# Learned estimates of DFT results for real and hypothetical materials (not simulated directly)

We ran ML-r²SCAN+rVV10 on amorphous As30Pb23Sb20Te27 (remark: a learned potential made the glass) and found that its density (d) is 6.39 g cm⁻³.
When I2O12SnSr4 in R-3m, No. 166 is calculated with ML-r²SCAN, the ΔHf is -1.88 eV/atom.